Surrogate-model predictions

According to estimated DFT-HSE06, F_{O}–La_{Hf} in monoclinic HfO2 has a binding energy Eb (neutral defects, isolated defects minus complex) of 5.35 eV.